# Learned estimates of DFT results for real and hypothetical materials

| Crystal | Space group | Method | Density [g/cm^3] |
|---|---|---|---|
| tetragonal niobium tungsten silicide (Nb2WSi) | P4/nmm, tetragonal | ML-r²SCAN+rVV10 | 10.3 |
| triclinic B11Pt2Ge17O48 | P1, triclinic | ML-HSE06 | 4.06 |
| rhombohedral CdFe2O(BO3)2 | R32, rhombohedral | ML-r²SCAN+U | 3.61 |
| La2PSeF | C2/m | ML-r²SCAN | 5.32 |
| orthorhombic La2SSe2 | Fdd2, orthorhombic | ML-r²SCAN+rVV10 | 5.54 |
| tetragonal barium rhodium tin antimonide (BaRh2SnSb) | I-4m2, tetragonal | ML-r²SCAN+rVV10 | 8.33 |
| trigonal lithium uranium zirconium nitride (Li6U2ZrN6) | P-31m, trigonal | ML-r²SCAN | 6.74 |
| triclinic C8H10I2Cl4N6O2Pd | P-1, triclinic | ML-r²SCAN+rVV10 | 2.62 |